formula  functional  remark  mass per unit volume [g/cm3]
amorphous Fe51Ta19B30  ML-r2SCAN meta-GGA  a learned potential made the glass  10.03
glassy Ni₆₃P₁₅W₂₂  ML-r2SCAN meta-GGA  a learned potential made the glass  11.51
amorphous Ta51Si40Al9 oxide  ML-r²SCAN+rVV10  a learned potential made the glass  5.06
amorphous Ge16As7Se51Te26  ML-r²SCAN+rVV10  a learned potential made the glass  4.66
Ge₈La₅₂Se₄₀ glass  ML-r²SCAN+rVV10  a learned potential made the glass  6.03
La₇₅Sb₁₄Se₁₁ glass  ML-r²SCAN+rVV10  a learned potential made the glass  6.16
As₇Ge₂₄Se₆₂Sn₇ glass  ML-r²SCAN+rVV10  a learned potential made the glass  4.42
In₀.₄₁Sn₀.₄₁Al₀.₁₈O₁.₇₀₅ glass  ML-r²SCAN+rVV10  a learned potential made the glass  6.25
amorphous Zn52Ga35Al13 oxide  ML-r²SCAN+rVV10  a learned potential made the glass  5.01
amorphous Nb84Hf16 oxide  ML-r²SCAN+rVV10  a learned potential made the glass  4.80
amorphous Al70Y30 oxide  ML-r²SCAN+rVV10  a learned potential made the glass  3.84
amorphous Hf78B17Sr5 oxynitride with 15% N  ML-r²SCAN+rVV10  a learned potential made the glass  8.42
Bi₀.₆₉La₀.₃₁O₁.₅ glass  ML-r²SCAN+rVV10  a learned potential made the glass  7.50
Si₀.₅₄Mg₀.₄₆OxNy glass (N/(N+O) = 0.39)  ML-r²SCAN+rVV10  a learned potential made the glass  2.87
Si₀.₆₆Zr₀.₂₂Ba₀.₁₂OxNy glass (N/(N+O) = 0.55)  ML-r²SCAN+rVV10  a learned potential made the glass  3.88
glassy B₁₂Ni₈₀Si₈  ML-r2SCAN meta-GGA  a learned potential made the glass  8.31
amorphous Ta57Al22Nb21 oxide  ML-r²SCAN+rVV10  a learned potential made the glass  6.07
Bi₀.₈₁Mg₀.₁₉O₁.₄₀₅ glass  ML-r²SCAN+rVV10  a learned potential made the glass  7.78
amorphous Ge43As6Se51  ML-r²SCAN+rVV10  a learned potential made the glass  4.65
S₈₅Se₈Si₇ glass  ML-r²SCAN+rVV10  a learned potential made the glass  2.15
amorphous Mg62Si38 oxynitride with 53% N  ML-r²SCAN+rVV10  a learned potential made the glass  2.89
glassy Cu₅₉Si₃Ta₃₈  ML-r2SCAN meta-GGA  a learned potential made the glass  12.46
Sc₀.₇₄Te₀.₂₆O₁.₆₃ glass  ML-r²SCAN+rVV10  a learned potential made the glass  4.43
amorphous Si55Ge23B22 oxide  ML-r²SCAN+rVV10  a learned potential made the glass  2.50